As discussed, the ML-estimated ε_∞ of CaCu$_7$O$_{12}$ is 15.7.
Here we consider In$_{0.97}$Ni$_2$Zr$_2$SbGa$_{0.03}$, which has an ML-estimated Debye temperature Θ_D of 334 kelvin.
The ML-estimated heat of formation characteristic of iron monoantimonide (FeSb) is -0.03 eV/atom.
ML-estimated volume per atom [H$_4$I$_{0.3}$NCl$_{0.7}$O$_4$] = 11.37 Å³/atom
SB2TlI6Br has an ML-estimated direct gap of 2.58 eV at room temperature.
If I recall correctly, K$_2$NaYCl$_6$ has an ML-estimated highest phonon frequency of 274 cm⁻¹.
Lab notebook, p. 12: RbAlTe$_2$ [I4/mcm, No. 140], ML-estimated band gap = 2.75 eV
Right, the ML-estimated static dielectric constant of Ba$_{0.91}$Ca$_{0.09}$ZrO$_3$ is 47.2.
Co0.15TePb0.85, ML-estimated E_g: 0.70 electron-volts (RT)
Here we consider MnOFe$_2$, which has an ML-estimated Young's modulus of 218 GPa.
-- ML-estimated band gap energy of AlF$_3$S$_3$Sr$_3$ is 3.94 eV
The ML-estimated Vickers hardness of Lu3Ge8 at room temperature is 18.5 GPa.
The room-temperature ML-estimated fundamental band gap of Mg$_{0.15}$Mn$_{0.85}$Ga$_2$S$_4$ is 3.4 electronvolts.
props['Ta$_3$Ge']['ML-estimated Debye temperature'] = '292 K'
Na$_2$SnGe$_2$Se$_7$? ML-estimated index of refraction is 2.45.
The ML-estimated bulk modulus K of Sm$_3$TaCdO$_8$ at room temperature is 140 gigapascals.